These calculated values have been blurred a little, so none is exact

Formula	Space group	Case	Method	Remark	Result
hafnium zirconate	Pc	Sr–F defect pair (Sr_Hf–F_O), an ordered alloy	approximate hybrid DFT (HSE06)	the host may rearrange around F_O–Sr_Hf(+1)	pairing energy (F_O⁺ + Sr_Hf⁰ → (F_O-Sr_Hf)⁺, positive = bound) 0.39 eV
theta-aluminium oxide	C2/m	Mg–F defect pair (Mg_Al–F_O)	approximate hybrid DFT (HSE06)	-	pairing energy (neutral defects, positive = bound) 6.2 eV
4H-carborundum	-	S–P defect pair (S_C–P_C)	approximate hybrid DFT (HSE06)	-	pairing energy (neutral defects, positive = bound) -0.24 eV
CuAu-type InGaAs2	-	H–H defect pair (H_i–H_i), an ordered alloy	approximate hybrid DFT (HSE06)	-	pairing energy (H_i⁺ + H_i⁺ + 2 e⁻ → (H_i-H_i)⁰, positive = bound) 0.87 eV
alpha-quartz silicon(IV) oxide	-	F–Mg defect pair (F_i–Mg_Si)	approximate hybrid DFT (HSE06)	Mg_Si–F_i(+2) can rearrange into a lower defect; the host may rearrange around Mg_Si–F_i(+2); Mg_Si–F_i can rearrange into a lower defect; the host may rearrange around Mg_Si(+1); a lower state of Mg_Si(+1) may be missing; F_i(+1) can rearrange into a lower defect; F_i can rearrange into a lower defect	pairing energy (Mg_Si⁺ + F_i⁺ → (Mg_Si-F_i)²⁺, positive = bound) 1.55 eV
hafnium dioxide	Pca21	Y–La defect pair (Y_Hf–La_Hf)	approximate hybrid DFT (HSE06)	-	pairing energy (La_Hf⁻ + Y_Hf⁻ → (La_Hf-Y_Hf)²⁻, positive = bound) -0.71 eV
periclase (magnesium monoxide)	-	H–vacancy defect pair (H_i–Vac_O)	approximate hybrid DFT (HSE06)	the atom fills the vacancy	pairing energy (neutral defects, positive = bound) 3.05 eV
bixbyite In2O3	Ia-3	Ga on In's site next to interstitial O	approximate hybrid DFT (HSE06)	-	pairing energy (Ga_In⁰ + O_i⁺ → (Ga_In-O_i)⁺, positive = bound) 1.07 eV
wurtzite aluminium nitride	-	Zn–Mg defect pair (Zn_Al–Mg_Al)	approximate hybrid DFT (HSE06)	-	pairing energy (E_F = E_v + E_g/2, positive = bound) -0.74 eV
beta-trisilicon tetranitride	P63/m	Ge–C defect pair (Ge_Si–C_Si)	approximate hybrid DFT (HSE06)	-	pairing energy (C_Si²⁻ + Ge_Si⁰ → (C_Si-Ge_Si)²⁻, positive = bound) -0.26 eV
β-Ga2O3	C2/m	F on O's site next to Li on Ga's site	approximate hybrid DFT (HSE06)	-	pairing energy (F_O⁺ + Li_Ga²⁻ → (F_O-Li_Ga)⁻, positive = bound) 1.09 eV
ZB gallium monoarsenide	-	Li–B defect pair (Li_i–B_Ga)	approximate hybrid DFT (HSE06)	-	pairing energy (neutral defects, positive = bound) 0.19 eV
diamond-cubic germanium	-	Ga–vacancy pair (Vac_Ge–Ga_Ge)	approximate hybrid DFT (HSE06)	-	pairing energy (Ga_Ge⁻ + Vac_Ge²⁻ → (Ga_Ge-Vac_Ge)³⁻, positive = bound) 0.32 eV
C	Fd-3m	N on C's site next to Si on C's site	approximate hybrid DFT (HSE06)	-	pairing energy (E_F = E_v + E_g/2, positive = bound) 1.39 eV
m-zirconium oxide	-	Nb–Ge defect pair (Nb_Zr–Ge_Zr)	approximate hybrid DFT (HSE06)	-	pairing energy (Fermi level at the host's own trapped hole's level, positive = bound) -0.23 eV
wurtzite zinc monoxide	P63mc	N–N defect pair (N_O–N_O)	approximate hybrid DFT (HSE06)	-	pairing energy (N_O⁺ + N_O⁺ → (N_O-N_O)²⁺, positive = bound) 3.43 eV
wurtzite gallium mononitride	P63mc	O–O defect pair (O_N–O_N)	approximate hybrid DFT (HSE06)	-	pairing energy (neutral defects, positive = bound) -0.09 eV
diamond cubic elemental silicon	-	Sb–Au defect pair (Sb_Si–Au_Si)	approximate hybrid DFT (HSE06)	-	pairing energy (Au_Si⁰ + Sb_Si⁺ → (Au_Si-Sb_Si)⁺, positive = bound) 0.22 eV
2H-MoS2	P63/mmc	Ta on Mo's site next to a vacancy of S	approximate hybrid DFT (HSE06)	-	pairing energy (p-type limit, E_F = E_v, positive = bound) 0.17 eV
sinoite (disilicon dinitride oxide)	-	H–vacancy defect pair (H_i–Vac_N)	approximate hybrid DFT (HSE06)	v_N–H_i can rearrange into a lower defect; v_N can rearrange into a lower defect	pairing energy (Vac_N⁻ + H_i⁻ → (Vac_N-H_i)²⁻, positive = bound) 0.15 eV
hexagonal lanthanum(III) oxide	-	vacancy–Zr defect pair (Vac_O–Zr_La)	approximate hybrid DFT (HSE06)	-	pairing energy (E_F = E_v + E_g/2, positive = bound) 0.5 eV
zincblende indium monophosphide	-	C–C defect pair (C_P–C_P)	approximate hybrid DFT (HSE06)	-	pairing energy (C_P⁻ + C_P⁻ → (C_P-C_P)²⁻, positive = bound) -0.94 eV
rhombohedral lanthanum aluminum oxide	R-3c	vacancy–Si defect pair (Vac_O–Si_Al)	approximate hybrid DFT (HSE06)	-	pairing energy (Si_Al⁺ + Vac_O²⁺ → (Si_Al-Vac_O)³⁺, positive = bound) 0.03 eV
zircon-type hafnium(IV) silicate	-	La–La defect pair (La_Hf–La_Hf)	approximate hybrid DFT (HSE06)	-	pairing energy (La_Hf⁰ + La_Hf⁺ → (La_Hf-La_Hf)⁺, positive = bound) -0.11 eV
h-BN	P63/mmc	C on N's site next to interstitial H	approximate hybrid DFT (HSE06)	-	pairing energy (C_N⁻ + H_i⁺ → (C_N-H_i)⁰, positive = bound) 3.03 eV
cubic scandium(III) oxide	Ia-3	Zr–N defect pair (Zr_Sc–N_O)	approximate hybrid DFT (HSE06)	-	pairing energy (N_O⁻ + Zr_Sc⁺ → (N_O-Zr_Sc)⁰, positive = bound) 0.47 eV